Be2CuO2F2 (I4/mmm); ML-r2SCAN and HSE06; static ε_r 6.12
rhombohedral nickel molybdenum oxide (Ni₃MoO₆) (R3); ML-hybrid DFT (HSE06); static ε_r 16.8
monoclinic TiMnAlAg₂TeO₉ (Pc); ML-r2SCAN+U and HSE06; static ε_r 17.3
hexagonal Zr₃InSe₂N₃O (P6₃/mmc); ML-DFT (r2SCAN); static ε_r 23.8
Sn3Ge3Te4Se2 (P3m1); ML-r2SCAN+rVV10, with HSE06's ε∞; static ε_r 96
orthorhombic copper cobalt fluoride (CuCoF₄) (Cmc2₁); ML-PBE0; static ε_r 6.6
tetragonal sodium lanthanum niobium oxide (Na₂LaNbO₅) (P4/nmm); ML-HSE06+D3; static ε_r 14.8
triclinic Ca₅Al₆SO₁₈ (P1̄); ML-hybrid DFT (HSE06); static ε_r 9.3
La17TmBi6O36 (P1); ML-DFT (r2SCAN); static ε_r 18.5
orthorhombic KAm(NH₂)₄ (F222); ML-DFT (r2SCAN); static ε_r 8.2
monoclinic magnesium yttrium gold sulfide (MgYAuS₃) (P2₁); ML-r2SCAN and r2SCAN+rVV10; static ε_r 11.0
orthorhombic barium zinc oxide (BaZn₂O₃) (Pmn2₁); ML-DFT (r2SCAN); static ε_r 13.7
monoclinic RaAs₂O₄ (C2/m); ML-r2SCAN and r2SCAN+rVV10; static ε_r 9.7
orthorhombic Rb₂NaPO₄ (Cmc2₁); ML-DFT (r2SCAN); static ε_r 6.43
orthorhombic strontium samarium nickel oxide (SrSm₂NiO₅) (Immm); ML-r2SCAN+U and HSE06; static ε_r 30.0
orthorhombic SnO(SeO₄) (Pnma); ML-hybrid DFT (HSE06); static ε_r 7.7
monoclinic lithium cadmium chloride (Li₂Cd₃Cl₈) (C2/m); ML-r2SCAN and r2SCAN+rVV10; static ε_r 6.8
orthorhombic Sr₃La₁₂Zn₄Si₁₁O₄₇ (Imm2); ML-r2SCAN, with HSE06's ε∞; static ε_r 16.4
orthorhombic magnesium niobium oxide (MgNb₂O₆) (Pbcn); ML-DFT (r2SCAN); static ε_r 20.4
monoclinic dysprosium tantalum aluminum oxide (Dy₄Ta₃Al₆O₂₁) (P2₁); ML-DFT (r2SCAN); static ε_r 18.3
monoclinic lanthanum manganese fluoride (LaMnF₇) (P2₁/c); ML-r2SCAN+U and HSE06; static ε_r 7.9
triclinic Ca₇(SiN₂)₃F₈ (P1̄); ML-r2SCANh; static ε_r 11.9
triclinic Ge₆O₁₁ (P1); ML-r2SCAN+U, with HSE06's ε∞; static ε_r 12.0
orthorhombic Al₅As₂PS₃ (Pmm2); ML-DFT (r2SCAN); static ε_r 8.6